tetragonal Cd₄BeS₅ [I4̄, tetragonal]; ML-r2SCAN and r2SCAN+rVV10; electronic permittivity 5.45
tetragonal CaMg₅Ta₂O₂N₆ [P4bm, tetragonal]; ML-DFT (r2SCAN); electronic permittivity 6.41
trigonal Na₂SiH₆ [P3̄m1, trigonal]; ML-DFT (r2SCAN); electronic permittivity 3.26
SbKr3F11 [Cm]; ML-DFT (r2SCAN); electronic permittivity by r2SCAN 2.34
RbSF6 [P3]; ML-hybrid DFT (HSE06); electronic permittivity 1.97
monoclinic CdCoTeO₅ [C2/c, monoclinic]; ML-r2SCANh; electronic permittivity 3.95
rhombohedral RbBaCl₃ [R3̄, rhombohedral]; ML-DFT (r2SCAN); electronic permittivity by r2SCAN 2.36
monoclinic Sr₂Cu₂ThS₅ [C2/m, monoclinic]; ML-hybrid DFT (HSE06); electronic permittivity 5.79
monoclinic Zn₂(SO₄)(TeO₃) [P2₁, monoclinic]; ML-hybrid DFT (HSE06); electronic permittivity 3.12
orthorhombic HgAl₂Se₄ [Cmcm, orthorhombic]; ML-DFT (r2SCAN); electronic permittivity by r2SCAN 6.30
BaTaO2N [Ima2]; ML-r2SCANh; electronic permittivity 6.01
orthorhombic BaCuV₂O₇ [Pnma, orthorhombic]; ML-hybrid DFT (HSE06); electronic permittivity 3.77
monoclinic Ba₂ZnCl₆ [P2₁/c, monoclinic]; ML-hybrid DFT (HSE06); electronic permittivity 3.02
CsAgZrSeS2 [P21/m]; ML-DFT (r2SCAN); electronic permittivity by r2SCAN 6.49
triclinic La₄FeY₃O₁₂ [P1̄, triclinic]; ML-hybrid DFT (HSE06); electronic permittivity 4.16
Sr3Ta2O8 [C2/c]; ML-DFT (r2SCAN); electronic permittivity by r2SCAN 3.46
trigonal BaRa₂Ge₃Te₃O₁₈ [P3, trigonal]; ML-DFT (r2SCAN); electronic permittivity 3.28
tetragonal K₂PtCl₄ [P4/mmm, tetragonal]; ML-DFT (r2SCAN); electronic permittivity by r2SCAN 2.73
hexagonal NaVO₃ [P6₃/mmc, hexagonal]; ML-DFT (r2SCAN); electronic permittivity by r2SCAN 5.00
Ti2MnO5 [C2/c]; ML-r2SCAN+U and PBEsol+U; electronic permittivity 7.13
monoclinic Tl₄Ge₄Se₅S₅ [C2/c, monoclinic]; ML-r2SCAN and r2SCAN+rVV10; electronic permittivity 6.90
tetragonal Sc₅AgS₈ [I4̄, tetragonal]; ML-hybrid DFT (HSE06); electronic permittivity 7.57
hexagonal K₂In₄Si₃Sn₃O₁₉ [P6₃/m, hexagonal]; ML-hybrid DFT (HSE06); electronic permittivity 3.04
trigonal Bi₂Al₄S₉ [P3̄c1, trigonal]; ML-hybrid DFT (HSE06); electronic permittivity 7.92